Compound, Method, Remark, Static dielectric constant
"a-Ti-S-Te (36 at.% S and 25 at.% Te, balance Ti)", ML-r2SCAN meta-GGA, a learned potential made the glass, 25
"a-Si0.8N0.2:H (45 at.% H, 1.806 g/cm3)", ML-r2SCAN meta-GGA, a learned potential made the glass, 7.5
amorphous W49Hf29Si22 oxide, ML-r2SCAN meta-GGA, a learned potential made the glass, 9
"a-Se-Si-Ga (32 at.% Si and 23 at.% Ga, balance Se)", ML-r2SCAN meta-GGA, a learned potential made the glass, 12